Q: What does ML-DFT (r2SCAN) give for VFeNi2 (space group P4/mmm)?
A: The real part ε1 of the complex permittivity for 633 nm light is -1.2.

Task: estimate the ML-DFT (r2SCAN) result for RbMgH3 (space group P63/mmc) (at 300 K).
Answer: phonon thermal conductivity parallel to c 8.1 W/(m·K)

Q: What does ML-DFT (r2SCAN) give for NaMg2CoH8 (space group P-3m1)?
A: The me* (∥ ab) is 0.53 m_0.

Q: What does ML-r²SCAN+rVV10 and r²SCAN give for Ga2S3 (space group I4_1md)?
A: The maximum e31,f is 0.105 C m⁻².

Q: What does ML-r²SCAN with HSE06 band edges give for Pm on Y's site in KY3F10 (space group Fm-3m) (in the growth that favours it most) (remark: further charges may be stable)?
A: The formation energy in the 0 charge state with the Fermi level at the valence band maximum is -0.02 eV.

Q: What does ML-r²SCAN shifted to the HSE06 gap give for Tm4Mo4Se12BrCl3O4 (space group Pnma)?
A: The limiting efficiency of a 0.5-micrometre-thick solar cell based on the direct absorption spectrum is 16.6 %.

Q: What does ML-HSE06 with spin–orbit coupling give for the InP1−xSbx (x = 0.1875)/In0.5625Ga0.4375As0.3125P0.6875 heterojunction, coherently strained to (001)-oriented InAs?
A: The estimated Eg(InP0.8125Sb0.1875) is 0.68 eV.

Q: What does ML-r²SCAN+rVV10 give for NiGeCl3 (space group R-3)?
A: The electron effective mass me* along the c direction is 14.5 m_0.